GeIr2O5 (C2/m)
functional: an ML model of an optimally tuned hybrid with spin-orbit coupling
predicted band-gap energy: 2.18 eV